Crystal	Space group	System	Method	Mean in-plane tensile surface stress [N/m]
AcTlCl$_{4}$	P2$_{1}$/c	(011) surface	ML-r2SCAN+rVV10	0.32